Rb2CuAgH4 (Fddd) was studied in ML-DFT (r2SCAN), where its ΔHf equals -0.13 eV/atom.

Al4BaCaO8 (Imm2) (T/K = 300) was studied in ML-DFT (r2SCAN), where its lattice thermal conductivity without isotope scattering equals 4.4 W m⁻¹ K⁻¹.

A neutral missing nitrogen atom (v(N)) in HfN3Na2Sc (P2/m) (N-rich conditions) was studied in ML-DFT (r2SCAN), where its energy of formation equals 3.50 eV.

A (311) slab of Ca2GaO6Sb (Fm-3m) (from the bulk band edges) was studied in ML-hybrid DFT (HSE06), where its IP equals 6.76 eV.

O10Po2RbSb2 (I-42m) was studied in ML-hybrid DFT (HSE06), where its predicted band-gap energy equals 0.00 eV.

An yttrium-for-terbium substitution (Y(Tb)) in O5S2Tb2Ti2 (I4/mmm) (growth conditions most conducive to defect formation) was studied in ML-r²SCAN with HSE06 band edges (remark: further charges may be stable), where its formation energy with the Fermi level at midgap equals -0.03 eV.

a-SiO2/(Ta,La)Ox/a-HfO2 (Ta:La = 75:25 in the interlayer) was studied in ML-DFT (r2SCAN) (remark: a learned potential made the glass; this method failed a lab check; the HfO2 is largely crystalline), where its Vth change equals -0.264 V.

Hg0.0625Zn0.0625Mg0.875Te/Hg0.25Zn0.0625Cd0.6875Te on CdTe(001) was studied in ML-HSE06 with spin–orbit coupling (remark: this method failed a lab check), where its conduction band offset (second layer relative to the first layer) equals -1.08 eV.

ClFH6Li8O6 (C2/m) was studied in ML-DFT (r2SCAN) (remark: without LO-TO splitting), where its highest-frequency Γ mode without LO–TO splitting equals 3770 cm^-1.

Rh(001)/Mo2B(101) (CuAl2 type) was studied in ML-r²SCAN+rVV10 (remark: this method failed a lab check), where its work of separation equals 5.49 J/m^2.

the interface of In0.0625Al0.375Ga0.5625As with AlGaAs (Al content 6.25%) (substrate: GaAs(001)) was studied in ML-HSE06 with spin–orbit coupling (remark: this method failed a lab check), where its conduction band offset (second layer relative to the first layer) equals -0.23 eV.

Rb3Ca2BiO6 (Fmm2) was studied in ML-DFT (r2SCAN), where its incompressibility equals 68 GPa.